Properties predicted by machine learning for materials that may not exist:

ML-r2SCAN meta-GGA run on SrNi4Ge12 (Im-3) finished: electrical resistivity at 300 K = 61 μΩ-cm
ML-r2SCAN meta-GGA run on V3NAs (Cmcm) finished: electrical resistivity at 300 K = 78 μΩ-cm
ML-PBEsol+SOC run on La2IrIn8 (P4/mmm) finished: electrical resistivity at 300 K = 22.6 μΩ-cm
ML-r2SCAN meta-GGA run on Mg2IrGa (P6_3/mmc) finished: electrical resistivity at 300 K = 20.3 μΩ-cm
ML-GGA-PBEsol run on SbS (P6_3/mmc) finished: electrical resistivity at 300 K = 58 μΩ-cm
ML-r2SCAN meta-GGA run on TbPtP2 (Cm) finished: electrical resistivity at 300 K = 52 μΩ-cm
ML-r2SCAN meta-GGA run on Zr4SiC3 (P6_3/mmc) finished: electrical resistivity at 300 K = 28.1 μΩ-cm
ML-r2SCAN meta-GGA run on Ca6Y2RhSe7 (I-4m2) finished: electrical resistivity at 300 K = 60 μΩ-cm